Surrogate-model predictions for materials that may not exist (not simulated directly).

Calculations on a (101) slab of Au₂Cd in I4/mmm with ML-r²SCAN yield a specific surface energy of 0.87 J m-2.
Calculations on amorphous SiOxNy (N/(N+O) = 0.91) with ML-r²SCAN (remark: a learned potential made the glass) yield a total dielectric constant (electronic + ionic) of 8.2.
Calculations on Cs4KRb3Se5S15 in Cmc21 with ML-r2SCAN+rVV10 yield an estimated VBM–CBM gap of 1.66 eV.
With ML-r²SCAN, we obtain for PrMgGa in P6̄m2 a ΔHf of -0.49 eV atom⁻¹.
With ML-HSE06 + spin-orbit coupling, we obtain for the junction between AlSb and GaAsSb (Sb fraction 0.625) on InP(110) (remark: this method failed a lab check) an electron barrier from AlSb into GaAs₀.₃₇₅Sb₀.₆₂₅ of -0.13 eV.
Calculations on amorphous Ge₂₇Sb₉Se₃₇Te₂₇ with ML-r2SCAN+rVV10 (remark: a learned potential made the glass) yield a ΔEf of -0.09 eV atom⁻¹.
Calculations on AgZnCrF₆ in P3̄1c with ML-r2SCAN+U yield a valence-band hole effective mass of 7.4 m0.
Calculations on Mn₃Co₄OsF₂₄ in P1 with ML-r2SCAN+U yield an estimated VBM–CBM gap of 0.57 eV.